Surrogate-model predictions

| crystal | space group | case | functional | remark | result |
|---|---|---|---|---|---|
| monoclinic HfO2 | P21/c | Br on O's site next to Sr on Hf's site | ML-predicted hybrid DFT (HSE06) | shallow levels aren't counted | ε(+1/−1) − E<sub>v</sub> 1.41 eV |
| theta-Al2O3 | C2/m | Fe on Al's site next to Ga on Al's site | surrogate hybrid DFT (HSE06) | shallow levels aren't counted | ε(+1/0) − E<sub>v</sub> 0.82 eV |
| wurtzite AlN | P63mc | I on N's site next to Zn on Al's site | ML-estimated hybrid DFT (HSE06) | shallow levels aren't counted | ε(+1/−1) − E<sub>v</sub> 4.92 eV |
| 4H-silicon carbide | P6<sub>3</sub>mc | vanadium at an interstitial site next to the C self-interstitial | ML-predicted hybrid DFT (HSE06) | shallow levels aren't counted | ε(+3/+2) − E<sub>v</sub> 0.27 eV |
| α-quartz silica | P3<sub>2</sub>21 | Cu at an interstitial site next to Si on the O site | ML-predicted hybrid DFT (HSE06) | shallow levels aren't counted | ε(+3/+2) − E<sub>v</sub> 1.36 eV |
| monoclinic zirconia | P2<sub>1</sub>/c | vanadium at an interstitial site next to substitutional Ag on the Zr site | ML-hybrid DFT (HSE06) | shallow levels aren't counted | ε(0/−1) − E<sub>v</sub> 3.16 eV |
| hexagonal lanthanum oxide | - | O self-interstitial next to substitutional Ga on the La site | ML-hybrid DFT (HSE06) | shallow levels aren't counted | ε(0/−2) − E<sub>v</sub> 2.02 eV |